Estimates for ideal, clean interfaces

Ta2AlC(0001) [P63/mmc]/Ti2InN(0001) [P63/mmc] by ML-estimated r2SCAN+rVV10 => work of separation 5.96 J/m²
Au(110) [Fm-3m]/WSe2(0001) [P63/mmc] by ML-estimated r2SCAN+rVV10 (remark: this method failed a lab check: work of separation) => work of separation 0.85 J/m²
Pd13Te3(100) [Fd-3m]/YPt3(100) [Pm-3m] by ML-estimated r2SCAN+rVV10 => work of separation 3.17 J/m²
Yb(111) [Fm-3m]/NiGe(101) [Pnma] by ML-estimated r2SCAN+rVV10 => work of separation 2.65 J/m²
P21/m HfS3(001) on Pm-3m CsBr(110) by ML-estimated r2SCAN+rVV10 => work of separation 0.28 J/m²
Cs2TeCl6(111) [Fm-3m]/BN(110) [F-43m] by ML-estimated r2SCAN+rVV10 => work of separation 0.28 J/m²
InPS4(100) [I-4]/BaGeO3(001) [P212121] by ML-estimated r2SCAN+rVV10 => work of separation 0.31 J/m²
ScAlN2(010) [Pmc21] [wurtzite (10-10)]/BeS(100) [F-43m] by ML-estimated r2SCAN+rVV10 => work of separation 2.68 J/m²
R-3m PtCoO2(0001) on Cmcm NiB(110) by ML-estimated r2SCAN+rVV10 => work of separation 4.76 J/m²
Be(0001) [P63/mmc]/CaSnO3(001) [Pnma] by ML-estimated r2SCAN+rVV10 (remark: this method failed a lab check: work of separation) => work of separation 2.91 J/m²
TiAl3(101) [I4/mmm]/Nb3Si2(100) [P4/mbm] by ML-estimated r2SCAN+rVV10 => work of separation 3.84 J/m²
MoC(11-20) [P-6m2]/NaNO3(0001) [R-3c] by ML-estimated r2SCAN+rVV10 (remark: this method failed a lab check: work of separation) => work of separation 1.94 J/m²